Estimates from a network trained on simulations for possibly hypothetical materials.

[ML-r²SCAN] tetragonal Sr2Ta2CrBi2O2 [I4/mmm]: average speed of sound = 2.43 km s⁻¹
[ML-r²SCAN] triclinic Ag9MoW2N3O9 [P-1]: average speed of sound = 1.64 km s⁻¹
[ML-r²SCAN] BaRh4Bi12 [Im-3]: average speed of sound = 2.03 km s⁻¹
[ML-r2SCAN+rVV10] monoclinic Ho2Te3 [C2/m]: average speed of sound = 2.09 km s⁻¹
[ML-r²SCAN] tetragonal TiZn6Al [P4/mmm]: average speed of sound = 2.76 km s⁻¹
[ML-r²SCAN] Ca2Ru2B2C [C2/m]: average speed of sound = 3.53 km s⁻¹
[ML-r²SCAN] tetragonal La5RuAu4 [P4/mmm]: average speed of sound = 1.49 km s⁻¹
[ML-r²SCAN] SrAl2Zn2Cd6Ni6 [P4/mmm]: average speed of sound = 2.50 km s⁻¹
[ML-r²SCAN] trigonal SrSnWO6 [P-31c]: average speed of sound = 2.95 km s⁻¹
[ML-r²SCAN] Ta15Al7Si9Sn [I4/mmm]: average speed of sound = 3.48 km s⁻¹
[ML-r²SCAN] BaCd2InSn [P4/nmm]: average speed of sound = 2.03 km s⁻¹
[ML-r²SCAN] orthorhombic ZrNb2ON4 [Cmc2_1]: average speed of sound = 4.51 km s⁻¹